Surrogate-model predictions for real and hypothetical materials (not calculations).

fcc Th(100) deposited on tetragonal BaTiO3(100) by ML-r2SCAN+rVV10 with HSE06 band edges (remark: this method failed a lab check) -> n-type barrier height 0.08 eV